Machine-learning estimates, not calculations

With surrogate r2SCAN+rVV10, we obtain for the HfSi2(010) [Cmcm]/Cd2GeAs4(001) [Pnma] interface (remark: this method failed a lab check: work of separation) a work of separation of 1.85 J/m².
Calculations on the GeTe(100) [Fm-3m]/Na2PtO2(001) [Immm] interface with surrogate r2SCAN+rVV10 yield a work of separation of 0.39 J/m².